{"formula": "Bi1 Ga1 In2 S6", "sg": "P2_1/m", "case": "P replacing S, in the growth environment that most promotes this defect", "xc": "ML-r2SCAN+rVV10 with HSE06 band edges", "remark": "further charges may be stable", "E_form (EF at midgap) [eV]": 1.0}
{"formula": "Ba4 Co1 Ni1", "sg": "P2_1/m", "xc": "ML-r2SCAN, quasi-harmonic to first order", "αV/3 at 300 K (r2SCAN) [×10⁻⁶ K⁻¹]": 18}
{"formula": "Zr2Rh/Ge(001) stack", "xc": "ML-r2SCAN with HSE06 band edges", "remark": "this method failed a lab check", "Schottky barrier to the conduction band [eV]": 0.4}
{"formula": "Ta(110) on B2O3(01−11) (trigonal boria structure)", "xc": "ML-r2SCAN+rVV10 with HSE06 band edges", "Schottky barrier to the conduction band [eV]": 3.3}
{"formula": "CaGeO3", "sg": "Pnma", "case": "As on Ge's site, in the growth that favours it most", "xc": "ML-r2SCAN with HSE06 band edges", "remark": "further charges may be stable", "E_form (EF at midgap) [eV]": -0.1}
{"formula": "amorphous Ge23Si13Te64", "xc": "ML-r2SCAN+D3", "remark": "a learned potential made the glass", "predicted bandgap energy with band tails omitted [eV]": 1.0}
{"formula": "ScHfTi", "sg": "Cmcm", "case": "(010) surface", "xc": "ML-r2SCAN", "surface energy per unit area [J/m²]": 1.5}
{"formula": "(041) Cs9 Fr3 Ta2 W4 surface", "sg": "C222", "xc": "ML-r2SCAN", "electron work function [eV]": 1.9}
{"formula": "Ba1 N2 Zr1", "sg": "P4/nmm", "case": "C replacing N", "xc": "ML-r2SCAN with HSE06 band edges", "remark": "further charges may be stable", "transition level ε(+1/0) measured from the VBM [eV]": 0.5}
{"formula": "SrPb(SO4)2", "sg": "C2/m", "xc": "ML-HSE06", "predicted energy band gap [eV]": 6.2}
{"formula": "KCuSe", "sg": "R-3", "case": "(0001) surface", "xc": "ML-r2SCAN", "surface energy per unit area [J/m²]": 0.2}
{"formula": "MoGe3P5", "sg": "P-1", "xc": "ML-r2SCAN", "plasma frequency [eV]": 1.8}